Properties predicted by machine learning for materials that may not exist (not simulated directly):

The (10-14) surface of Sr2ScWO6 [#148] (from the bulk band edges) was studied in ML-DFT (r2SCAN), where its IP equals 3.77 eV.